Estimates for ideal, clean interfaces

Q: What does surrogate r2SCAN+rVV10 give for Au(001)/ZnTiO3(10−14) (ilmenite type) (remark: this method failed a lab check: a work of adhesion's change between two substrates)?
A: The interfacial cleavage energy is 0.78 J/m2.

Q: What does surrogate r2SCAN+rVV10 give for hexagonal LaGa2(0001) on top of rhombohedral La4Ti3O12(0001) (remark: this method failed a lab check: work of separation)?
A: The work of separation (WoS) is 1.33 J/m2.

Task: estimate the surrogate r2SCAN+rVV10 result for hexagonal Ru(10-11) on top of trigonal AgScSe2(10-12) (remark: this method failed a lab check: work of separation).
Answer: work of separation (WoS) 2.14 J/m2

Q: What does surrogate r2SCAN+rVV10 give for orthorhombic Cr3C2(001) on top of L12 VRh3(100)?
A: The work of separation (WoS) is 5.84 J/m2.

Q: What does surrogate r2SCAN+rVV10 give for Li(110)/ZnF2(110) (rutile type) (remark: this method failed a lab check: a work of adhesion's change between two substrates)?
A: The interfacial cleavage energy is 2.31 J/m2.

Task: estimate the surrogate r2SCAN+rVV10 result for fcc Ag(110) on top of cubic Rb2S(110) (remark: this method failed a lab check: work of separation).
Answer: work of separation (WoS) 0.63 J/m2

Q: What does surrogate r2SCAN+rVV10 give for CsCl-type ThTe(111) on top of hexagonal Tc(0001)?
A: The work of separation (WoS) is 3.1 J/m2.

Task: estimate the surrogate r2SCAN+rVV10 result for Mg(0001) on B-ended ScB2(0001) (aluminium diboride structure) (remark: this method has passed no lab check, and failed one on pairs that react).
Answer: interfacial cleavage energy 4.07 J/m2

Q: What does surrogate r2SCAN+rVV10 give for tetragonal Sn(100) on top of cubic SrF2(110) (remark: this method failed a lab check: work of separation)?
A: The work of separation (WoS) is 0.28 J/m2.

Task: estimate the surrogate r2SCAN+rVV10 result for SiO2(001) [P4_12_12] on top of hexagonal CdS(11-20).
Answer: work of separation (WoS) 1.53 J/m2

Q: What does surrogate r2SCAN+rVV10 give for cubic ScPt(110) on top of perovskite LaRhO3(001) (remark: this method failed a lab check: work of separation)?
A: The work of separation (WoS) is 3.44 J/m2.

Task: estimate the surrogate r2SCAN+rVV10 result for orthorhombic AlGaN2(010) [wurtzite (10-10)] on top of orthorhombic Ag2SeO4(001).
Answer: work of separation (WoS) 1.65 J/m2

Task: estimate the surrogate r2SCAN+rVV10 result for Ir(111)/BaSO4(100) (baryte type) (remark: this method failed a lab check: a work of adhesion's change between two substrates).
Answer: interfacial cleavage energy 0.57 J/m2

Q: What does surrogate r2SCAN+rVV10 give for tetragonal FePd(001) on top of tetragonal ZrO2(001) (remark: this method failed a lab check: work of separation)?
A: The work of separation (WoS) is 2.17 J/m2.

Q: What does surrogate r2SCAN+rVV10 give for monoclinic Lu2WO6(001) on top of cubic Sc4C3(110)?
A: The work of separation (WoS) is 2.68 J/m2.

Task: estimate the surrogate r2SCAN+rVV10 result for R-3c LaCuO3(10-14) on I4/mmm BaO2(001) (remark: this method failed a lab check: work of separation).
Answer: work of separation (WoS) 0.81 J/m2

Task: estimate the surrogate r2SCAN+rVV10 result for rutile IrO2(100) on top of α-SrTa2O6(100) (remark: this method failed a lab check: work of separation).
Answer: work of separation (WoS) 1.93 J/m2

Task: estimate the surrogate r2SCAN+rVV10 result for tetragonal MnPd(101) on top of cubic ScPd3(100).
Answer: work of separation (WoS) 3.21 J/m2

Task: estimate the surrogate r2SCAN+rVV10 result for L12 VRh3(110) on top of spinel MgSc2S4(110) (remark: this method failed a lab check: work of separation).
Answer: work of separation (WoS) 2.31 J/m2

Task: estimate the surrogate r2SCAN+rVV10 result for orthorhombic ZrPtGe(001) on top of tetragonal ZrAl3(001).
Answer: work of separation (WoS) 3.7 J/m2

Q: What does surrogate r2SCAN+rVV10 give for cubic Co2MnSi(211) on top of tetragonal Sn(110)?
A: The work of separation (WoS) is 2.48 J/m2.

Q: What does surrogate r2SCAN+rVV10 give for tetragonal Nb4O5(100) on top of cation-ordered rock-salt Li3NbO4(110) (remark: this method failed a lab check: work of separation)?
A: The work of separation (WoS) is 1.69 J/m2.

Task: estimate the surrogate r2SCAN+rVV10 result for Fm-3m LaSb(100) on F-43m GaP(110) (remark: this method failed a lab check: work of separation).
Answer: work of separation (WoS) 0.72 J/m2

Task: estimate the surrogate r2SCAN+rVV10 result for hexagonal Nb5N6(0001) on top of cubic K2Se(111) (remark: this method failed a lab check: work of separation).
Answer: work of separation (WoS) 1.83 J/m2

Task: estimate the surrogate r2SCAN+rVV10 result for orthorhombic Cs2P3(111) on top of hexagonal CdS(10-10).
Answer: work of separation (WoS) 0.42 J/m2

Q: What does surrogate r2SCAN+rVV10 give for P63/mmc Pm(0001) on I4/mmm MoSi2(001)?
A: The work of separation (WoS) is 3.47 J/m2.

Q: What does surrogate r2SCAN+rVV10 give for cubic V3Sn(100) on top of hexagonal MnSb(10-10)?
A: The work of separation (WoS) is 2.72 J/m2.

Q: What does surrogate r2SCAN+rVV10 give for I4/m Nb5Se4(100) on P-62m Pd2Si(10-10)?
A: The work of separation (WoS) is 1.1 J/m2.

Q: What does surrogate r2SCAN+rVV10 give for bcc Ta(110) on top of cubic ZrRh3(111)?
A: The work of separation (WoS) is 5.22 J/m2.

Task: estimate the surrogate r2SCAN+rVV10 result for tetragonal MoSi2(101) on top of perovskite GdGaO3(100) (remark: this method failed a lab check: work of separation).
Answer: work of separation (WoS) 1.46 J/m2

Q: What does surrogate r2SCAN+rVV10 give for P-3m1 Ti2O(0001) on P-421c Pd4S(001)?
A: The work of separation (WoS) is 5.43 J/m2.

Q: What does surrogate r2SCAN+rVV10 give for orthorhombic LaYO3(100) on top of cubic GeTe(110)?
A: The work of separation (WoS) is 1.01 J/m2.